- In₀.₅Ga₀.₅As₀.₃₁₂₅Sb₀.₆₈₇₅–InAlP (In fraction 0.8125) heterointerface, (110) orientation, at the in-plane lattice constant of InAs: ML-HSE06 + SOC (remark: this method failed a lab check) conduction band offset Ec(In₀.₈₁₂₅Al₀.₁₈₇₅P) − Ec(In₀.₅Ga₀.₅As₀.₃₁₂₅Sb₀.₆₈₇₅) -0.1 eV